Machine-learning estimates, not calculations

Li at an interstitial site next to Y occupying one Hf site in monoclinic HfO2 was studied in ML-estimated HSE06, where its binding energy (positive if they attract) (Y_Hf(-1) + Li_i(+1) → Y_Hf–Li_i(0)) equals 0.32 eV.